Estimates from a network trained on simulations.

a film of IrF<sub>3</sub>(10-11) [R-3c] on RuSe<sub>2</sub>(100) [Pa-3] was studied in ML-r2SCAN+rVV10 with HSE06 band edges, where its valence band offset E<sub>v</sub>(IrF<sub>3</sub>) − E<sub>v</sub>(RuSe<sub>2</sub>) equals 0.1 eV.

SnClF (No. 19) was studied in ML-DFT (r2SCAN), where its ε<sub>∞</sub> (r2SCAN) equals 3.8.

Na2LiVSO3 (P-1) was studied in ML-r2SCAN+rVV10, where its CBM effective mass equals 9 m_0.

Within ML-DFT (r2SCAN), Ni<sub>8</sub>Al<sub>4</sub>Ba<sub>3</sub>SbAs<sub>2</sub> (No. 166) is found to have a predicted bandgap energy of 0.0 eV.

Ga<sub>3</sub>InPd<sub>4</sub>La<sub>2</sub> (No. 115) was studied in ML-DFT (r2SCAN), where its formation energy from the elements equals -0.8 eV per atom.

The (110) surface of ScCo2RuC (P4/mmm) was studied in an ML model of the study of adsorption in HSE06+D4 (starting from r2SCAN's structures), where its energy of adsorption of oxygen from D4-corrected HSE06 equals -1.7 eV.

a (11-23)-oriented BiAsTeSe<sub>2</sub> surface (No. 160) was studied in ML-DFT (r2SCAN), where its surface energy σ equals 0.2 J/m2.

amorphous Se-As-Ge (12 at.% As and 3 at.% Ge, balance Se) was studied in ML-r2SCAN+D3 (remark: a learned potential made the glass), where its per-atom formation energy equals 0.0 eV per atom.